Neural-network predictions for possibly hypothetical materials:

[ML-r²SCAN] Nb₅V₂SnAu₂ (R3m): spectral width of the hyperbolic regime = 0.000 eV
[ML-r²SCAN] MgZrRuV (F4̄3m): volume-normalized absorption cross section of a small nanosphere in water (700–1350 nm) = 4.17 μm²/μm³
[ML-r²SCAN shifted to the HSE06 gap] Si₂₁SnGe₂C₂₄ (P6₃mc): long-wavelength index of refraction = 2.57
[ML-r²SCAN+rVV10] Ca₄Se₂ClBr (P2/m): interband part of Im ε(ω) at a photon energy of 2 eV = 1.25